Machine-learning estimates (not first-principles results).

Compound & Symmetry & Case & Theory & Remark & Trap level Et − Ev (0/+) [eV] \\
\hline
Ag8Hg3Ge3Se2S12 & P-1 & P on Ge's site & ML-r2SCAN with HSE06 band edges & further charges may be stable & 1.3 \\
TiSn2O6 & Pbcn & interstitial O & ML-r2SCAN with HSE06 band edges & further charges may be stable & 1.4 \\
CsY(CO3)2 & C2/c & Tm on Y's site & ML-r2SCAN with HSE06 band edges & further charges may be stable; 4f levels left out & 1.0 \\
CaAl₂O₄ & Fd3̄m & point defect Al(Ca) & ML-HSE06 & further charges may be stable & 5.8 \\
TlTaS3 & Pnma & W on Ta's site & ML-HSE06 & further charges may be stable & 0.7 \\
K₃La₂YS₆ & C2/m & point defect I(S) & ML-HSE06 & further charges may be stable & 3.3 \\
Fe2TiSi & Fm-3m & P on Si's site & ML-r2SCAN with HSE06 band edges & further charges may be stable & 1.8 \\
HfSnO₄ & Cmmm & point defect Hᵢ & ML-DD-RSH-CAM & further charges may be stable & 5.3 \\
ZnBe₂Se₃ & Cc & point defect Co(Zn) & ML-r2SCAN with HSE06 band edges & further charges may be stable & 0.1 \\
Ba₃MgTaNbO₉ & P2₁ & point defect Mo(Ta) & ML-r2SCAN with HSE06 band edges & further charges may be stable & 3.3 \\
Li2S & Fm-3m & Zn on Li's site & ML-HSE06 & further charges may be stable & 3.9 \\
BaHf₂O₅ & C2/m & point defect Nb(Hf) & ML-HSE06 & further charges may be stable & 3.6 \\
AgZnAlF₆ & P3̄1c & point defect Sr(Ag) & ML-HSE06 & further charges may be stable & 4.4 \\
SrO & P6₃mc & point defect Oᵢ & ML-r2SCAN with HSE06 band edges & further charges may be stable & 0.4 \\
double perovskite La₂ZnTiO₆ & - & point defect Yb(Zn) & ML-r2SCAN with HSE06 band edges & further charges may be stable & 3.5 \\
PbF₂ & P2₁2₁2 & point defect V(F) & ML-r2SCAN with HSE06 band edges & further charges may be stable & 4.0 \\
ordered BeGe₀.₅Si₀.₅P₂ & I4̄ & point defect C(P) & ML-r2SCAN with HSE06 band edges & further charges may be stable & 0.0 \\
SrTaO₂N & Cc & point defect Srᵢ & ML-r2SCAN with HSE06 band edges & further charges may be stable & 2.3 \\
ordered Na₂.₅Li₂.₅NbO₅ & C2/m & point defect Nb(Li) & ML-r2SCAN with HSE06 band edges & further charges may be stable & 4.1 \\
Sc4TiO8 & C2/m & Zr on Sc's site & ML-HSE06 & further charges may be stable & 3.7 \\
Ba₂Y(CO₃)₂F₃ & Pbcn & point defect N(O) & ML-r2SCAN with HSE06 band edges & further charges may be stable & 1.1 \\
ordered Sc₀.₂₅Ga₀.₇₅N & Cm & substitutional vanadium impurity at the Sc site & ML-r2SCAN with HSE06 band edges & further charges may be stable & 2.5 \\
AgMg₂GaSe₄ & I4̄2m & point defect Ag(Mg) & ML-HSE06 & further charges may be stable & 0.0 \\
RbSbClF3 & P-1 & interstitial Cl & ML-r2SCAN with HSE06 band edges & further charges may be stable & 1.7 \\